Rough figures, taken from calculations and perturbed at random.

The E_seg (relative to bulk In0.5Ga0.5P) obtained with approximate HSE06 for an interfacial Cd impurity occupying the Al, Ga or In site in the In0.5Al0.5P-on-In0.5Ga0.5P(001) heterostructure (1.55×10¹⁴ per cm²) is about 0.08 eV.
Density functional theory with approximate HSE06 puts the complex binding energy (neutral defects, positive if bound) for a substitutional Au dopant adjacent to a substitutional Se dopant (Au(Si)–Se(Si)) in c-Si at 2.18 eV.
For Sc in place of Ga or In at the interface of In0.25Ga0.75As on GaAs(001) (1.56×10¹⁴ per cm²), the energy change on moving the impurity from the interior of GaAs to the interior of In0.25Ga0.75As expected from approximate r²SCAN is -0.29 eV.
For a system consisting of La2Si2O7(011) [P21/c]/YScO3(100) [Pnma], the approximate r2SCAN+rVV10 with HSE06 band edges hole barrier from the film into the substrate is about -0.39 eV.
The hole barrier from the bottom layer into the top layer that approximate r2SCAN+rVV10 with HSE06 band edges assigns to a vertical ZrNCl/phosphorene heterostructure of monolayers (remark: this method failed a lab check: barrier for holes) is about 2.24 eV.
For the Zn0.75Mg0.25Se–Ge heterointerface on a (110) Ge substrate, the hole barrier from the first layer into the second layer expected from approximate HSE06+SOC is about -1.5 eV.
Note that the approximate r2SCAN+rVV10 work of separation W_sep for I41md NbAs(001) on C2 Ni5Ge3(110) is 4.2 J/m^2.
In the approximate HSE06 description of C on N's site next to a vacancy of N in wurtzite AlN (P63mc), the complex binding energy ((C(N)–V(N)) (q = 0) formed from C(N) (q = -1) + V(N) (q = +1), positive if bound) is about 0.29 eV.
For a-ZrO2 covered by largely disordered TiZn (remark: a learned potential made the glass; doubtful), we find the approximate r2SCAN with HSE06 band edges E_F − E_v at the interface to be about 3.8 eV.
Question: For a B-on-Si substitution adjacent to a P-on-Si substitution (B(Si)–P(Si)) in HfSiO4 (I41/amd, No. 141) (remark: some electrons of B_Si–P_Si(-4) may be the host's own; B_Si–P_Si(-4) may not be converged), what is the metastable charge-state transition level (-4/-3) under the CBM in approximate HSE06? Answer: about 1.24 eV.
Approximate HSE06 puts the interface segregation energy E_seg with respect to bulk Ge for substitutional P on Ge or Si sites at the Ge/Si(110) interface (1.59×10¹⁴ per cm²) at about 0.03 eV.
